Values estimated by a neural network (not simulated directly).

We ran ML-r²SCAN, quasi-harmonic to first order on Y$_{3}$S$_{4}$ [I$\bar{4}$3d] and found that its mean linear thermal expansion coefficient at 300 K from r2SCAN is 19.5 ppm/K. When Hg$_{2}$GeSiP$_{4}$ [I$\bar{4}$] is calculated with ML-r²SCAN, quasi-harmonic to first order, the mean linear thermal expansion coefficient at 300 K from r2SCAN is 6.7 ppm/K. We ran ML-r²SCAN, quasi-harmonic to first order on Be$_{2}$ZnP$_{2}$ [I4/m] and found that its mean linear thermal expansion coefficient at 300 K from r2SCAN is 11.6 ppm/K. When FeTi2O5 [C2/c] is calculated with ML-r²SCAN+U, the mean linear CTE at 300 K is 6.8 ppm/K. When K$_{2}$CdGeS$_{4}$ [P$\bar{1}$] is calculated with ML-r²SCAN+rVV10, the mean linear CTE at 300 K is 24.1 ppm/K. We ran ML-r2SCAN meta-GGA on Ba2HfTiAs4 [I-4m2] and found that its mean linear CTE at 300 K is 10.5 ppm/K. When HfMoN [P4/nmm] is calculated with ML-r²SCAN, quasi-harmonic to first order, the mean linear thermal expansion coefficient at 300 K from r2SCAN is 5.8 ppm/K. When CaGdInO4 [Pnma] is calculated with ML-r²SCAN, quasi-harmonic to first order, the mean linear thermal expansion coefficient at 300 K from r2SCAN is 7.9 ppm/K. When NiMn [Cmcm] is calculated with ML-r²SCAN, quasi-harmonic to first order, the mean linear thermal expansion coefficient at 300 K from r2SCAN is 12.3 ppm/K. When ZnBi2O4 [I-4] is calculated with ML-r²SCAN, quasi-harmonic to first order, the mean linear thermal expansion coefficient at 300 K from r2SCAN is 9.1 ppm/K. When barium oxide (BaO) [F$\bar{4}$3m] is calculated with ML-r2SCAN meta-GGA, the mean linear CTE at 300 K is 4.2 ppm/K. When CaFe$_{4}$Ge [F$\bar{4}$3m] is calculated with ML-r²SCAN, quasi-harmonic to first order, the mean linear thermal expansion coefficient at 300 K from r2SCAN is 18.1 ppm/K.